{"compound": "K2CdSiTe4", "space_group": "I-42m", "method": "ML-r2SCAN", "abs(dh) [pC/N]": 0.2}
{"compound": "Mg3AsS4F", "space_group": "P65", "method": "ML-r2SCAN", "abs(dh) [pC/N]": 3.6}